Surrogate-model predictions

| Crystal | Space group | Case | Theory | Result |
|---|---|---|---|---|
| α-Ge | - | C$_\text{i}$–Al$_\text{Ge}$ pair | surrogate HSE06 | association energy (> 0 is attractive) for (Al$_\text{Ge}$-C$_\text{i}$)[-1] from Al$_\text{Ge}$[-1] + C$_\text{i}$[0] 0.61 eV |
| sapphire (Al$_2$O$_3$) | - | O$_\text{i}$–Be$_\text{Al}$ pair | surrogate HSE06 | association energy (> 0 is attractive) for (Be$_\text{Al}$-O$_\text{i}$)[+2] from Be$_\text{Al}$[+1] + O$_\text{i}$[+1] 1.21 eV |
| tetragonal SnO | - | C$_\text{i}$–Y$_\text{Sn}$ pair | ML-predicted HSE06 | association energy (> 0 is attractive) for neutral defects 0.43 eV |
| wurtzite GaN | - | Y$_\text{Ga}$–Cd$_\text{Ga}$ pair | surrogate HSE06 | association energy (> 0 is attractive) for (Cd$_\text{Ga}$-Y$_\text{Ga}$)[+1] from Cd$_\text{Ga}$[+1] + Y$_\text{Ga}$[0] 0.05 eV |
| polar orthorhombic HfO$_2$ | #29 | In$_\text{Hf}$–B$_\text{Hf}$ pair | surrogate HSE06 | association energy (> 0 is attractive) for (B$_\text{Hf}$-In$_\text{Hf}$)[0] from B$_\text{Hf}$[+1] + In$_\text{Hf}$[-1] 1 eV |
| cubic BAs | - | Mg$_\text{B}$–As$_\text{B}$ pair | ML-HSE06 | association energy (> 0 is attractive) for neutral defects 1.72 eV |
| 4H-SiC | - | Cd$_\text{C}$–As$_\text{Si}$ pair | ML-HSE06 | association energy (> 0 is attractive) for (As$_\text{Si}$-Cd$_\text{C}$)[-1] from As$_\text{Si}$[+1] + Cd$_\text{C}$[-2] 1.55 eV |
| rutile SnO2 | P42/mnm | Ca on Sn's site next to interstitial Cr | estimated HSE06 | association energy (> 0 is attractive) for (Ca$_\text{Sn}$-Cr$_\text{i}$)[+2] from Ca$_\text{Sn}$[-1] + Cr$_\text{i}$[+3] 2.65 eV |